Values estimated by a neural network for real and hypothetical materials (not simulated directly).

Within ML-r²SCAN+rVV10, TaH7C7O4 (P-3c1) is found to have a hole mass of 4 m_e.
the a-Ba0.9Y0.1O1.05/GaN insulator-semiconductor interface was studied in ML-r²SCAN with hybrid band edges (remark: a learned potential made the glass; this method failed a lab check), where its electron barrier equals 0.8 eV.
Within ML-r²SCAN+rVV10, Pd(001) on B-ended W2B(001) (CuAl2 structure) (remark: this method failed a lab check) is found to have a work of separation of 4.4 J/m².
Pm-3m Ti3AlC(100) on Pmmn RuB2(001) was studied in ML-r²SCAN+rVV10 (remark: this method failed a lab check), where its work of separation equals 4.7 J/m².
amorphous In2O3-HfO2-ZnO (33.3 mol% In2O3 and 12 mol% ZnO, balance HfO2) was studied in ML-r²SCAN+rVV10 (remark: a learned potential made the glass), where its Young's modulus equals 120 GPa.
Within ML-r2SCAN, YGe on top of ZnO(000-1) is found to have an interface energy of -4.9 J/m².
Within ML-r²SCAN+rVV10 with HSE06 band edges, NaHoS2(10-14) [R-3m]/InP(110) [F-43m] (remark: 4f levels left out) is found to have a valence offset (film less substrate) of -1.2 eV.
Mg8Au2Sn (Immm) was studied in ML-HSE06, where its predicted band gap equals 0.0 eV.
Gd3La5O12 (I-43m) was studied in ML-r2SCAN (remark: without LO-TO splitting), where its highest zone-center phonon frequency equals 554 cm⁻¹.
Within ML-r²SCAN+rVV10, a film of MgBr2(0001) [P-3m1] on SrS(100) [Fm-3m] (remark: this method failed a lab check) is found to have a work of separation of 0.2 J/m².
Within ML-r2SCAN, Rb2Pt3TiI6Br6 (P-1) is found to have a shear modulus of 3.9 GPa.
Within ML-r²SCAN+rVV10, Li(110) on NiGe(011) (MnP structure) (remark: this method failed a lab check) is found to have a work of separation of 2.2 J/m².
amorphous Co54Fe36P10 was studied in ML-r2SCAN (remark: a learned potential made the glass), where its formation energy equals 0.0 eV/atom.
Within ML-r2SCAN, Mg3TeSe2 (C2/c) is found to have a mean linear thermal expansion at 300 K of 17 ppm/K.
The (001) face of Ca2Rh2In intermetallic (Immm) was studied in ML-PBEsol, where its surface energy equals 0.9 J/m².
Within ML-r2SCAN, Al4ZrThSr2O12 (R3) is found to have an electronic permittivity of 3.9.
Within ML-r²SCAN+rVV10, TiNBr (Pmmn) is found to have a shear modulus of 34 GPa.
Within ML-r²SCAN with HSE06's shift, amorphous Al2O3/SrO-doped SiO2 (17 mol% Al2O3 and 5.8 mol% SrO) (remark: a learned potential made the glass; this method failed a lab check) is found to have a predicted Tauc gap of 6.7 eV.
1L-SnS in contact with Nb(110) was studied in ML-r²SCAN+rVV10 with HSE06 band edges (remark: this method failed a lab check), where its electron barrier equals 0.9 eV.
the gadolinium magnesium hafnium oxide Gd2MgHfO6 (Ibca) was studied in ML-r2SCAN, where its electronic permittivity by r2SCAN equals 3.9.
Within ML-r2SCAN, the lanthanum gold germanide La8AuGe5 (I-4) is found to have a shear modulus of 24 GPa.
the potassium platinum rhodium oxide KPtRhO4 (Imma) was studied in ML-r2SCAN (remark: without LO-TO splitting), where its highest zone-center phonon frequency equals 611 cm⁻¹.
the lithium lanthanum iodide LiLaI4 (P2_1/c) was studied in ML-r2SCAN, where its electronic permittivity by r2SCAN equals 4.3.
amorphous La2O3-doped SiO2 (22 mol% La2O3) was studied in ML-r2SCAN (remark: a learned potential made the glass), where its static dielectric constant equals 11.